# Estimates from a network trained on simulations for real and hypothetical materials

[ML-r²SCAN+rVV10] Bi10Ca2O17 (No. 7): formation enthalpy = -1.60 eV atom⁻¹